# Predictions of a model fitted to DFT for known or invented materials (not first-principles results)

With ML-r2SCAN+U, we obtain for Hf2Mg4MnVO12 (Cm) an effective mass (holes) of 6 m0.
Calculations on PdGe2O6 (Pmna) with ML-DFT-r2SCAN (remark: without LO-TO splitting) yield a highest-frequency Γ mode without LO–TO splitting of 796 cm-1.
With ML-r2SCAN+rVV10, we obtain for amorphous Zr49Bi27La13Zn11 oxide (remark: a learned potential made the glass) an E_form of -2.9 eV/atom.
Calculations on the (110) surface of LiCdP (P4/nmm) with ML-DFT-r2SCAN yield a surface energy per unit area of 0.6 J m⁻².